Values estimated by a neural network for materials that may not exist (not simulated directly).

Within ML-r²SCAN, Ni-doped Au at 700 K is found to have a free energy change per solute atom on segregation from the bulk to grain boundaries of -0.2 eV.

Ir-doped Mo at 900 K was studied in ML-r²SCAN, where its free energy change per solute atom on segregation from the bulk to grain boundaries equals -1.2 eV.

Tl-doped Au at 400 K was studied in ML-r²SCAN, where its free energy change per solute atom on segregation from the bulk to grain boundaries equals -0.4 eV.

Zn-doped Ni at 500 K was studied in ML-r²SCAN, where its free energy change per solute atom on segregation from the bulk to grain boundaries equals -0.2 eV.

Within ML-r²SCAN, Sn-doped W at 600 K is found to have a free energy change per solute atom on segregation from the bulk to grain boundaries of -1.5 eV.

S-doped Ta at 800 K was studied in ML-r²SCAN, where its free energy change per solute atom on segregation from the bulk to grain boundaries equals -2.3 eV.

N-doped Rh at 550 K was studied in ML-r²SCAN, where its free energy change per solute atom on segregation from the bulk to grain boundaries equals -0.9 eV.

Within ML-r²SCAN, Br in Cu at 550 K is found to have a free energy change per solute atom on segregation from the bulk to grain boundaries of -1.1 eV.

Within ML-r²SCAN, Fe-doped Ag at 850 K is found to have a free energy change per solute atom on segregation from the bulk to grain boundaries of -0.1 eV.

Within ML-r²SCAN, Ge-doped W at 450 K is found to have a free energy change per solute atom on segregation from the bulk to grain boundaries of -1.5 eV.

Pd-doped Au at 450 K was studied in ML-r²SCAN, where its free energy change per solute atom on segregation from the bulk to grain boundaries equals -0.1 eV.

Within ML-r²SCAN, Ba in an hcp Co matrix (T = 450 K) is found to have a free energy change per solute atom on segregation from the bulk to grain boundaries of -2.1 eV.

Within ML-r²SCAN, In-doped Pt at 500 K is found to have a free energy change per solute atom on segregation from the bulk to grain boundaries of -0.2 eV.

Within ML-r²SCAN, Li in Ta at 550 K is found to have a free energy change per solute atom on segregation from the bulk to grain boundaries of -0.9 eV.

Within ML-r²SCAN, C in Ru at 850 K is found to have a free energy change per solute atom on segregation from the bulk to grain boundaries of -1.0 eV.

Within ML-r²SCAN, Tl-doped Ni at 600 K is found to have a free energy change per solute atom on segregation from the bulk to grain boundaries of -1.0 eV.

Within ML-r²SCAN, N-doped Cu at 900 K is found to have a free energy change per solute atom on segregation from the bulk to grain boundaries of -0.6 eV.

Within ML-r²SCAN, N-doped Cu at 800 K is found to have a free energy change per solute atom on segregation from the bulk to grain boundaries of -0.6 eV.

Within ML-r²SCAN, F-doped Cu at 500 K is found to have a free energy change per solute atom on segregation from the bulk to grain boundaries of -1.0 eV.

Se-doped Ni at 850 K was studied in ML-r²SCAN, where its free energy change per solute atom on segregation from the bulk to grain boundaries equals -0.9 eV.

Within ML-r²SCAN, In in an hcp Co matrix (T = 750 K) is found to have a free energy change per solute atom on segregation from the bulk to grain boundaries of -0.6 eV.

Pd in Mo at 550 K was studied in ML-r²SCAN, where its free energy change per solute atom on segregation from the bulk to grain boundaries equals -1.2 eV.

H-doped Pt at 500 K was studied in ML-r²SCAN, where its free energy change per solute atom on segregation from the bulk to grain boundaries equals -0.2 eV.

Fe-doped Al at 900 K was studied in ML-r²SCAN, where its free energy change per solute atom on segregation from the bulk to grain boundaries equals -0.3 eV.